All results below come from a machine-learned surrogate that estimates what the named method would give; none is a calculation or measurement. Some random noise has been added.

The ML-predicted HSE06 data give the defect binding energy (pair and separate parts all uncharged, positive means bound) for one B atom in an interstitial position as a nearest neighbour of Co occupying one Ge site in SiGe, ordered as zinc blende (the real alloy is random) as 3.0 eV.
When TiN(001) on VB(101) (CrB structure) with 4.4 N atoms per square nanometre where the two meet (remark: this method has passed no lab check, and failed one on pairs that react) is treated with ML-predicted r2SCAN+rVV10, the interfacial work of separation (both surfaces relaxed, impurity retained by the one that binds it more strongly) is 2.7 J/m².
The ML-predicted r2SCAN result for the interfacial segregation energy (energy at the preferred interface site, taking the semiconductor interior as zero) of the P_Si substitutional defect at the interface of Si(111) with an overlayer of LaB6 (remark: an idealized interface) is -0.6 eV.
For the first-neighbour pair formed by a vacancy left by a missing Ge atom and Na occupying one Ge site in SiGe, ordered as zinc blende (the real alloy is random), the binding energy (energy released when two neutral defects form a neutral pair) expected from ML-predicted HSE06 is 2.8 eV.
Note on the Ni(001)/LiTaO3(11-20) (lithium niobate structure) boundary decorated with 8.6 atoms of F per square nanometre (remark: this method failed a lab check: a work of adhesion's change between two substrates): relaxed work of separation (cost per unit area of detaching the film, with the impurity on the more favourable face) with ML-predicted r2SCAN+rVV10 is about 1.8 J/m².
We consider an extra W atom between lattice sites at the interface that Si(111) forms with PdH (remark: an idealized interface), for which the ML-predicted r2SCAN best-site segregation energy (interface minus semiconductor interior) is -2.20 eV.
The ML-predicted r2SCAN data give the best-site segregation energy for an interface between Pb (fcc) and Si(110) containing C at a site normally held by Si (remark: an idealized interface) as about -0.9 eV.
Modelling zinc-blende GaSb containing interstitial Cu and one Na atom in place of a host Ga atom as nearest neighbours with ML-predicted HSE06, one finds that the association energy (energy released on pairing, with all species neutral) is 1.40 eV.
System: the first-neighbour pair formed by a single F atom replacing Si and the Cr interstitial in Si (Fd-3m); functional: ML-predicted HSE06; neutral-pair binding energy (positive when the pair is more stable than its separate neutral parts): 2.1 eV.
In the ML-predicted r2SCAN description of a single H interstitial at the Ge(110) face beneath a layer of NbSi2 (CrSi2 type) (remark: an idealized interface), the bulk-to-interface transfer energy (dopant energy at the best interface site minus that in the semiconductor) is -2.0 eV.
